Approximate values from a learned model for possibly hypothetical materials (not first-principles results)

Within ML-r²SCAN+rVV10, from the Fermi surface, CuSe3 in Im-3m is found to have a mean plasma frequency of 6.39 eV.